Estimated by a model fitted to DFT

At the ML-HSE06 level, Nb on Al's site next to Nb on Al's site in wurtzite AlN in P63mc (remark: shallow levels aren't counted) shows a transition level ε(+4/+3) measured from the VBM of 1.87 eV. At the ML-HSE06 level, the I_{O}–S_{O} pair in monoclinic HfO₂ shows a pairing energy ((I_{O}–S_{O})′ from I_{O}′ + S_{O}×, positive = bound) of 0.85 eV. At the estimated r2SCAN level, platinum hopping between interstitial positions in rutile SnO₂ (charge state +4) shows a migration barrier of 1.71 eV. According to estimated HSE06, F on O's site next to Lu on Ti's site in rutile TiO2 in P42/mnm has a pairing energy ((F_{O}–Lu_{Ti})• from F_{O}• + Lu_{Ti}×, positive = bound) of 0.09 eV.